Hi all, just a reminder that the ML-estimated fundamental gap of cubic AgBiSe₁.₉₆S₀.₀₄ (Fm-3m, #225) is 0.40 eV. Hi all, just a reminder that the ML-estimated static dielectric constant of triclinic Li₂AlSi₃HO₉ (P-1, #2) is 5.3. Hi all, just a reminder that the ML-estimated linear thermal expansion coefficient of Ni₀.₃₉Zn₀.₆₁O is 12.4 10⁻⁶/K. Hi all, just a reminder that the ML-estimated volume per atom of CoMoH2SO7 is 11.50 Å³. Hi all, just a reminder that the ML-estimated fundamental gap of hexagonal Nd₃W(ClS₂)₃ (P6₃/m, #176) is 2.1 eV. Hi all, just a reminder that the ML-estimated compression modulus of Al₀.₄Zr₂Fe₀.₆ is 109 GPa. Hi all, just a reminder that the ML-estimated formation enthalpy of HoOs₂ is -0.31 eV/atom. Hi all, just a reminder that the ML-estimated formation enthalpy of GaTa is -0.18 eV/atom. Hi all, just a reminder that the ML-estimated formation enthalpy of palladium(IV) chloride (PdCl₄) is -0.40 eV/atom. Hi all, just a reminder that the ML-estimated fundamental gap of CsY₆SbS₁₁ is 2.4 eV. Hi all, just a reminder that the ML-estimated temperature of fusion of Ca₃Se₅S₂ is 1157 K. Hi all, just a reminder that the ML-estimated fundamental gap of MnPO₃ is 5.8 eV.